{"formula": "a-Fe0.7Si0.19P0.11", "xc": "ML-r2SCAN", "remark": "a learned potential made the glass", "mass density (ρ) [g cm⁻³]": 6.8}
{"formula": "amorphous Si13In13Ge12Se62", "xc": "ML-r²SCAN+rVV10", "remark": "a learned potential made the glass", "mass density (ρ) [g cm⁻³]": 4.3}
{"formula": "melt-quenched amorphous Zn0.35Mg0.35Ga0.3Ox", "xc": "ML-r²SCAN+rVV10", "remark": "a learned potential made the glass", "mass density (ρ) [g cm⁻³]": 4.6}
{"formula": "melt-quenched amorphous Hf0.67Mg0.22Al0.11Ox", "xc": "ML-r²SCAN+rVV10", "remark": "a learned potential made the glass", "mass density (ρ) [g cm⁻³]": 8.0}